Learned estimates of DFT results for real and hypothetical materials (not calculations).

* amorphous SiGeSrBON (18.2 at.% Si, 9.5 at.% Ge, 8.2 at.% Sr, 7.4 at.% B, 21 at.% O and 35.7 at.% N): ML-r2SCAN+rVV10 (remark: a learned potential made the glass) formation energy E_f -1.56 eV/atom
* Sn31WTe16Se32 (Cm): ML-r2SCAN+rVV10 modulus of elasticity in shear 15.0 GPa
* Rb3Au2(PO3)3F6 (C2/c): ML-r²SCAN CBM effective mass 10.7 m_0
* BaZn2Si2O7 (Cmcm), Cl on O's site: ML-r2SCAN with HSE06 band edges (remark: further charges may be stable) (0/-) acceptor level above the valence band 4.56 eV
* zinc telluride/Hg0.25Zn0.75Te heterojunction, pseudomorphic on GaP(001): ML-HSE06 + spin-orbit coupling (remark: this method failed a lab check) conduction band lineup (second layer measured from the first layer) -0.32 eV
* Ti2GeN (P63/mmc), Ge_Ti + Ti_Ge antisite pair, charge: 0: ML-r²SCAN defect formation energy E_form of a closely spaced antisite pair 4.73 eV
* amorphous aluminum silicon titanium oxide (Si/(Al+Si+Ti) = 0.36, Ti/(Al+Si+Ti) = 0.09): ML-r²SCAN (remark: a learned potential made the glass) energy of formation -3.04 eV/atom
* dysprosium lead carbide (Dy3PbC) (Pmm2): ML-r²SCAN E_form -0.67 eV/atom
* amorphous aluminum yttrium silicon titanium oxide (Y/(Al+Y+Si+Ti) = 0.31, Si/(Al+Y+Si+Ti) = 0.14, Ti/(Al+Y+Si+Ti) = 0.11): ML-HSE (remark: a learned potential made the glass) predicted band gap E_g including band-tail states 4.72 eV
* strontium thorium antimonide (SrThSb2) (P63/mmc): ML-r²SCAN hole eff. mass 0.53 m_0
* Al0.75Ga0.25As0.5625Sb0.4375/GaAs0.125Sb0.875 heterojunction, pseudomorphic on InP(001): ML-HSE06 + spin-orbit coupling (remark: this method failed a lab check) valence band lineup (first layer measured from the second layer) -0.76 eV
* a-Si0.7Zn0.3O1.7/Ga2AsP: ML-r2SCAN with hybrid band edges (remark: a learned potential made the glass; this method failed a lab check) conduction band lineup (insulator measured from the semiconductor) 1.98 eV
* (131)-oriented TlSr2SbO6 surface (C2/m): ML-RPBE E_ad of N using RPBE 1.97 eV
* protactinium yttrium indium chloride (PaYIn2Cl6) (R3): ML-HSE predicted VBM–CBM gap 1.54 eV
* amorphous Ge–Te–S (18 at.% Ge, 38 at.% Te and 44 at.% S): ML-r2SCAN with HSE06's shift (remark: a learned potential made the glass; this method failed a lab check) predicted optical band gap E_g from the Tauc plot 0.99 eV
* amorphous silicon hafnium tungsten bismuth oxide (W/(Si+Hf+W+Bi) = 0.18, Hf/(Si+Hf+W+Bi) = 0.17, Bi/(Si+Hf+W+Bi) = 0.12): ML-r²SCAN (remark: a learned potential made the glass) static dielectric constant ε_0 7.6